Estimates, from a fitted model

# ML-estimated shear sound velocity [km/s]; ML-estimated formation energy [eV per atom]; ML-estimated highest phonon frequency [cm^-1]; ML-estimated Debye temperature θ_D [kelvins]; ML-estimated thermal conductivity κ [W/(m K)]
Mg1.7Ba0.3Si0.44Sn0.55Bi0.01 (#225) | 3.16 -0.36 280 350 2.0
Co2Ge2TiZn | 3.21 -0.41 340 430 6.6
Cd2P3SbSn2 | 2.24 -0.14 330 250 2.7
LuNi4N2 | 2.95 -0.54 620 390 13
Ni4Sb10.8Sn1.2 | 2.30 -0.19 220 250 20